Learned estimates of DFT results for possibly hypothetical materials (not simulated directly):

| formula | symmetry | theory | hole mass [m_e] |
|---|---|---|---|
| Li2MgSiS4 | #31 | ML-r2SCAN+rVV10 | 1.68 |
| C6Ba8N10O10 | P-1 | ML-r2SCAN+rVV10 | 12.6 |
| NaSr2AcSe4 | #10 | ML-r2SCAN+rVV10 | 1.18 |
| Nd3Si2S8I | #15 | ML-r2SCAN+rVV10 | 1.77 |
| Na3BiCr2S6 | #1 | ML-r²SCAN | 2.22 |
| C5H11NNiO7S | #4 | ML-r2SCAN+rVV10 | 8.8 |
| Li3PbCS5 | C2/c | ML-r²SCAN | 1.28 |
| SrHf3Cd3Si3O16 | #15 | ML-r²SCAN | 5.8 |
| K3ScV2S8 | P-3m1 | ML-r²SCAN | 1.15 |
| K6TlCdGaF14 | Cm | ML-r²SCAN | 6.9 |
| Nd3AlFe2O9 | #62 | ML-r²SCAN | 2.16 |
| Au3PSe4 | #151 | ML-r²SCAN | 1.07 |